# Approximate values from a learned model for real and hypothetical materials

Within ML-r2SCAN+rVV10, melt-quenched amorphous S41Te59 (remark: a learned potential made the glass) is found to have a density ρ of 4.66 g/cm3.